Estimated by a model fitted to DFT

TiAlN2(110) [P4/mmm] [rock salt (100)]/YCo5(11-21) [P6/mmm]
functional: estimated r2SCAN+rVV10
ideal work of separation (W_sep): 2.46 J/m2

Cu(111) [Fm-3m]/Hf(10-11) [P63/mmc]
functional: estimated r2SCAN+rVV10
ideal work of separation (W_sep): 3.87 J/m2

Co2FeSi(110) [Fm-3m]/Sb2Se3(101) [Pnma]
functional: estimated r2SCAN+rVV10
remark: this method failed a lab check: work of separation
ideal work of separation (W_sep): 1.77 J/m2

Ti2AlN(0001) [P63/mmc]/AgGaTe2(101) [I-42d]
functional: estimated r2SCAN+rVV10
remark: this method failed a lab check: work of separation
ideal work of separation (W_sep): 2.86 J/m2

Cmcm NiB(010) on Cmcm Fe3Al2Si4(001)
functional: estimated r2SCAN+rVV10
ideal work of separation (W_sep): 3.69 J/m2

W2C(101) [Pbcn]/CdS(10-10) [P63mc]
functional: estimated r2SCAN+rVV10
remark: this method failed a lab check: work of separation
ideal work of separation (W_sep): 2.28 J/m2

Ta3N5(110) covered by V(110)
functional: estimated r2SCAN+rVV10
remark: this method failed its lab check
separation work: 3.8 J/m2

P63/mmc Hf(10-11) on Fm-3m SrS(100)
functional: estimated r2SCAN+rVV10
remark: this method failed a lab check: work of separation
ideal work of separation (W_sep): 1.12 J/m2

rutile-structured TiO2(101) covered by Ce(111)
functional: estimated r2SCAN+rVV10
remark: this method failed a lab check: a work of adhesion's change between two substrates
separation work: 2.79 J/m2

La3TaO7(001) [Cmcm]/Si3Ge(112) [P-4m2] [diamond structure (110)]
functional: estimated r2SCAN+rVV10
ideal work of separation (W_sep): 1.83 J/m2

Ti5Si3(10-11) [P63/mcm]/CaMg2Sb2(10-11) [P-3m1]
functional: estimated r2SCAN+rVV10
remark: this method failed a lab check: work of separation
ideal work of separation (W_sep): 1.52 J/m2

Al2TiO5(010) [Cmcm]/MoO3(100) [Pnma]
functional: estimated r2SCAN+rVV10
ideal work of separation (W_sep): 0.23 J/m2

Mg3NF3(100) [Pm-3m]/BaF2(110) [Fm-3m]
functional: estimated r2SCAN+rVV10
ideal work of separation (W_sep): 1.13 J/m2

YSi(111) covered by Pt(001)
functional: estimated r2SCAN+rVV10
remark: this method has passed no lab check, and failed one on pairs that react
separation work: 4.39 J/m2

PtSb(10-10) [P63/mmc]/Cu(111) [Fm-3m]
functional: estimated r2SCAN+rVV10
ideal work of separation (W_sep): 1.75 J/m2

Hf(10-10) [P63/mmc]/Ar(110) [Fm-3m]
functional: estimated r2SCAN+rVV10
remark: this method failed a lab check: work of separation
ideal work of separation (W_sep): 0.18 J/m2